Surrogate-model predictions

Pd2Si(11−21)/Ti(0001) interface by surrogate r2SCAN+rVV10 (remark: this method has passed no lab check, and failed one on pairs that react) -> ideal work of separation 4.18 J m-2
R-3m MgAl2Se4(0001) on Pm-3m SrTiO3(110) by surrogate r2SCAN+rVV10 -> ideal work of separation 0.23 J m-2
Fm-3m BaF2(111) on Fm-3m SrCl2(111) by surrogate r2SCAN+rVV10 -> ideal work of separation 0.37 J m-2
Ga(010) on CeO2(110) (fluorite structure) by surrogate r2SCAN+rVV10 (remark: this method failed a lab check: a work of adhesion's change between two substrates) -> ideal work of separation 1.5 J m-2
TaN-ended tungsten carbide-structured TaN(10−11)/Pt(001) interface by surrogate r2SCAN+rVV10 (remark: this method has passed no lab check, and failed one on pairs that react) -> ideal work of separation 4.06 J m-2
I-4 Ni3P(100) on P4/nmm BaHCl(001) by surrogate r2SCAN+rVV10 (remark: this method failed a lab check: work of separation) -> ideal work of separation 0.77 J m-2
Nb2C(0001)/Ir(111) interface by surrogate r2SCAN+rVV10 (remark: this method has passed no lab check, and failed one on pairs that react) -> ideal work of separation 6.17 J m-2
YCo5(10-10)/Hf2Te(001) by surrogate r2SCAN+rVV10 -> ideal work of separation 2.63 J m-2
Be(0001)/ScPtSb(110) by surrogate r2SCAN+rVV10 (remark: this method failed a lab check: work of separation) -> ideal work of separation 2.12 J m-2
YbIn(111)/Bi(01-15) by surrogate r2SCAN+rVV10 -> ideal work of separation 1.3 J m-2
Ni3Si(100)/polar orthorhombic ZrO2(110) by surrogate r2SCAN+rVV10 (remark: this method failed a lab check: work of separation) -> ideal work of separation 2.17 J m-2
Y3Ge5(010)/BaMg2As2(10-11) by surrogate r2SCAN+rVV10 (remark: this method failed a lab check: work of separation) -> ideal work of separation 0.74 J m-2
monoclinic MoO2(100)/LaGaO3(110) by surrogate r2SCAN+rVV10 (remark: this method failed a lab check: work of separation) -> ideal work of separation 1.78 J m-2
P-3m1 HfTe2(0001) on R-3m Bi2Se3(0001) by surrogate r2SCAN+rVV10 (remark: this method failed a lab check: work of separation) -> ideal work of separation 0.28 J m-2
P6/mmm CoSn(0001) on Fm-3m SnTe(111) by surrogate r2SCAN+rVV10 (remark: this method failed a lab check: work of separation) -> ideal work of separation 1.3 J m-2
Pd20Te7(11-20)/PbTe(110) by surrogate r2SCAN+rVV10 (remark: this method failed a lab check: work of separation) -> ideal work of separation 1.17 J m-2